ML-r²SCAN predicts that TlKFr$_2$Cl$_6$ in Fm-3m has a band gap E$_g$ neglecting spin-orbit coupling (r2SCAN) of 2.94 eV.